Surrogate-model predictions for possibly hypothetical materials (not first-principles results).

ML-hybrid DFT (HSE06) predicts that Na4WO5 in C2/m has a predicted E_gap with SO coupling of 5.0 eV.

ML-DFT (r2SCAN) predicts that PtSiAs in Pbca has a predicted E_gap with SO coupling of 0.2 eV.

ML-hybrid DFT (HSE06) predicts that K2Li2SiO4 in P1 has a predicted E_gap with SO coupling of 6.0 eV.

ML-hybrid DFT (HSE06) gives Na2Ti4O9 in P-1 a predicted E_gap with SO coupling of 4.8 eV.

ML-hybrid DFT (HSE06) predicts that Na3AsSe3 in P213 has a predicted E_gap with SO coupling of 2.8 eV.

ML-HSEsol predicts that La3NdNb4O16 in Pcca (remark: 4f levels left out) has a predicted E_gap with SO coupling of 4.7 eV.

ML-DFT (r2SCAN) gives Hf8Mg9Ni4P3 in Cmmm a predicted E_gap with SO coupling of 0.0 eV.

ML-hybrid DFT (HSE06) gives BaGa4P2O12 in I4/m a predicted E_gap with SO coupling of 5.7 eV.